compound; space group; system; functional; remark; result
amorphous Co49Hf42Ta9 oxide; -; -; ML-r²SCAN+rVV10; a learned potential made the glass; Young's modulus of elasticity 122 GPa
Al2AsP (001) surface; I-42d; from the bulk band edges; ML-HSE06; -; VBM depth below vacuum 5.95 eV
SnCdTl2Te4; I-42m; -; ML-r²SCAN+rVV10; -; estimated band gap 0.57 eV
F-43m AlP(110) on P42/mnm RuO2(110), fit 2; -; -; ML-r²SCAN+rVV10; this method failed a lab check; work of separation per unit area 2.15 J m-2
SiLaZrON glass (20.4 at.% Si, 14.8 at.% La, 1.9 at.% Zr, 55.4 at.% O and 7.6 at.% N); -; -; ML-r2SCAN; a learned potential made the glass; static dielectric constant 13.8
largely disordered BeZr electrode on a-ZrO2; -; -; ML-r2SCAN; "a learned potential made the glass; this method failed a lab check"; metal gate effective work function 3.61 eV
Mg31WC48; P4/m; at 300 K; ML-r2SCAN; -; phonon thermal conductivity of the isotopically pure crystal 11.3 W/(m K)
TiB/O-terminated diamond(110); -; -; ML-r²SCAN with HSE06 band edges; this method failed a lab check; Schottky barrier height for electrons 3.08 eV
K2Al2SnO6; C2/m; -; ML-r2SCAN; -; electron band mass 0.47 m_0
Tc in Al at 550 K; -; -; ML-r2SCAN; -; segregation free energy at grain boundaries (ΔF_seg) -0.28 eV
amorphous Y49Mo31Ta20 oxide; -; -; ML-r2SCAN; a learned potential made the glass; static dielectric constant 17.6
PtCoO2(0001) [R-3m] deposited on BAs(111)B [F-43m]; -; -; ML-r²SCAN+rVV10 with HSE06 band edges; this method failed a lab check; Schottky barrier height for electrons 1.30 eV
Cd2MgSe2S; Cmc21; -; ML-r2SCAN; without LO-TO splitting; highest phonon wavenumber at q = 0 (without LO–TO splitting) 335 1/cm
film of TiIr3(110) [Pm-3m] on NdCd(110) [Pm-3m]; -; -; ML-r²SCAN+rVV10; this method failed a lab check; work of separation per unit area 4.05 J m-2
monolayer ZrNCl on NiSi2(110); -; -; ML-r²SCAN+rVV10 with HSE06 band edges; this method failed a lab check; Schottky barrier height for electrons 0.27 eV
Cs2PdH4; P42/mnm; (201) surface, from the bulk band edges; ML-HSE06; -; VBM depth below vacuum 5.06 eV
Hf3TiO8; I-42m; O vacancy; ML-HSE06; further charges may be stable; acceptor ionization energy (−1/0) 4.47 eV
GaAsSb (Sb fraction 0.625)–Ge heterointerface on GaP0.625Sb0.375(001); -; -; ML-HSE06+SOC; this method failed a lab check; Ec(second layer) - Ec(first layer) -0.24 eV
S-Se-As-Ge glass (33 at.% Se, 15 at.% As and 8 at.% Ge, balance S); -; -; ML-r²SCAN+D3; a learned potential made the glass; per-atom formation energy -0.04 eV atom⁻¹
WSi2/InAlP2(110); -; -; ML-r2SCAN; -; γ_int 1.92 J m-2
Cr3Mn3SbAs4O19; P21; -; ML-HSE06; -; estimated band gap 2.77 eV
molybdenum sulfide selenide; R3m; hydrogen in an interstitial position (H_i); ML-r²SCAN+rVV10 with HSE06 band edges; further charges may be stable; (0/+1) level relative to the valence band maximum 1.00 eV
AuRuGe (100) surface; P4/nmm; -; ML-r2SCAN; -; vacuum work function 4.74 eV
Hg0.25Cd0.75S0.8125Se0.1875–InAlAs (In fraction 0.375) heterointerface on GaAs(001); -; -; ML-HSE06+SOC; this method failed a lab check; Ec(second layer) - Ec(first layer) 1.18 eV